formula  space group  functional  resistivity ρ at 300 K [uOhm cm]
Sn5Si3  P63/mcm, No. 193  ML-DFT (r2SCAN)  28.7
ScGa2Si2  I4/mmm, No. 139  ML-DFT (r2SCAN)  19.5
Ca4PdPt  P4/mmm, No. 123  ML-DFT (r2SCAN)  17.6
ScCo2C  P6222, No. 180  ML-PBEsol with spin–orbit coupling  71
Ca3ZnAg8Sn4  P-42m, No. 111  ML-PBEsol with spin–orbit coupling  29.9
Zr2S  Pnnm  ML-DFT (PBEsol)  108
ErScC2  Amm2, No. 38  ML-DFT (r2SCAN)  48
Sc3Ag2Zn  P4/mmm, No. 123  ML-DFT (r2SCAN)  25.7
Zr2ScNb8Fe2Rh23  P4/mmm  ML-DFT (r2SCAN)  27.8
shandite-type Rh3Pb2Se2  -  ML-PBEsol with spin–orbit coupling  85
MgZrCuAg  F-43m, No. 216  ML-DFT (PBEsol)  27.6
Sc8MnAl2  Immm, No. 71  ML-DFT (r2SCAN)  115